Crystal & Symmetry & System & Method & Remark & Result \\
\hline
chloraluminite (AlCl3·6H2O) & - & migration of the aluminum vacancy, ion charge: 2, path: the easiest & ML-HSE06 on a learned potential's paths & - & activation energy for migration 1.73 eV \\
BaP2Si2Sr & C2/m, No. 12 & - & ML-DFT (r2SCAN) & - & electrical resistivity at 300 K 64 uOhm cm \\
orthorhombic PtSi(011)/trigonal Nd2O2S(0001) Schottky contact & - & - & ML-r2SCAN+rVV10 with HSE06 band edges & this method failed a lab check; 4f levels left out & φ_Bn 1.16 eV \\
Al2Ir3Ti & P6/mmm, No. 191 & - & ML-DFT (r2SCAN) & - & estimated energy gap 0.00 eV \\
a-ZrO2–Tc3Ru interface & - & - & ML-DFT (r2SCAN) & a learned potential made the glass; this method failed a lab check & effective work function 4.28 eV \\
AlGaGeO5 & P21/c, No. 14 & carbon at the oxygen position & ML-hybrid DFT (HSE06) & further charges may be stable & (1−/0) charge transition level above the VBM 3.33 eV \\
LiYbBO3 & P21/c & - & ML-DFT (r2SCAN) & - & E_form -2.81 eV/atom \\
C15H8N2OS (10-2) surface & P21, No. 4 & - & ML-r2SCAN+rVV10 & - & surface energy 0.12 J/m2 \\
LaSc19Zn9Co3Pt4 & P6/mmm & - & ML-r2SCAN, quasi-harmonic to first order & - & r²SCAN orientation-averaged coefficient of linear thermal expansion at 300 K 11.7 10⁻⁶/K \\
stack with a mixed oxide of magnesium (50%) and lutetium (50%) between amorphous SiO2 and amorphous HfO2 at a coverage of 10.9×10¹⁴ cations/cm² & - & - & ML-DFT (r2SCAN) & a learned potential made the glass; this method failed a lab check; the HfO2 is largely crystalline & V_th shift -0.283 V \\
C6La3Ru8 (101) surface & Fmmm, No. 69 & - & ML-DFT (PBEsol) & - & surface energy 1.98 J/m2 \\
amorphous Ag19Te81 & - & - & ML-r2SCAN+rVV10 & a learned potential made the glass & Young's modulus E 27.8 GPa \\